# Predictions of a model fitted to DFT for known or invented materials

| compound | theory | remark | unrelaxed work of separation [J/m2] |
|---|---|---|---|
| Mo3Re/Al2O3 gate stack | ML-DFT-r2SCAN | a learned potential made the glass | 2.36 |
| SnPd/ZrO2 gate stack | ML-DFT-r2SCAN | a learned potential made the glass | 0.44 |
| crystalline Ti3TaC4 on amorphous ZrO2 with 2 O/nm² between them | ML-DFT-r2SCAN | a learned potential made the glass | 3.97 |
| crystalline NbTaC2 on amorphous HfSiO4 | ML-DFT-r2SCAN | a learned potential made the glass | 1.18 |
| Bi3Co on amorphous SiO2 | ML-DFT-r2SCAN | a learned potential made the glass | 0.04 |
| CdCu/Al2O3 gate stack | ML-DFT-r2SCAN | a learned potential made the glass | 0.57 |
| crystalline Ca3IrN4/Al2O3 gate stack, with 4.5 O/nm² at the interface | ML-DFT-r2SCAN | a learned potential made the glass | 2.75 |
| Os3Mg/SiO2 gate stack | ML-DFT-r2SCAN | a learned potential made the glass | 1.49 |